Approximate values: calculated results with some random noise added.

Based on approximate r2SCAN, the segregation energy per defect for a Σ5(310) grain boundary in Ir with substitutional Cl at the loose site is estimated at about -2.6 eV.
Within approximate HSE06, the binding energy (positive if they attract) (C_Si(+1) + Mg_Si(+1) → C_Si–Mg_Si(+2)) for a pair made of substitutional magnesium on the silicon site and substitutional carbon on the silicon site in low quartz (silicon dioxide) (remark: C_Si–Mg_Si(+2) can rearrange into a lower defect; the host may rearrange around C_Si–Mg_Si(+2); C_Si–Mg_Si can rearrange into a lower defect; the host may rearrange around Mg_Si(+1); a lower state of Mg_Si(+1) may be missing) comes to about 1.5 eV.
Density functional theory with approximate r2SCAN puts the lowest energy found relative to the nearest pair (charge 0, 5.06 Å apart) for a pair made of substitutional rhenium on the tungsten site and substitutional nitrogen on the sulfur site in tungstenite (tungsten disulphide) (P63/mmc, no. 194) at about -0.01 eV.
Approximate r²SCAN+rVV10 with HSE06 band edges electron barrier from the lower sheet into the upper for a MoSeS/MoTeSe van der Waals heterostructure: about -0.1 eV.
Approximate r2SCAN transition level above valence band (+4/+3) for N on O's site next to Zn on Ga's site in InGaZnO4 (P2/m, an ordered alloy) (remark: the host may rearrange around N_O–Zn_Ga(+4); N_O–Zn_Ga(+4) may not be converged; N_O–Zn_Ga(+3) may not be converged): about -0.5 eV.
The approximate r²SCAN with hybrid band edges data give the electron barrier for the InGaP2/amorphous Ca0.7Nb0.3O1.45 interface (remark: a learned potential made the glass; this method failed its lab check) as 1.54 eV.
We report the approximate HSE06 metastable transition level below conduction band (+2/+1) for a pair made of an interstitial fluorine atom and substitutional sulfur on the nitrogen site in gallium(III) nitride (GaN) (remark: the host may rearrange around S_N–F_i(+2)) as 2.15 eV.
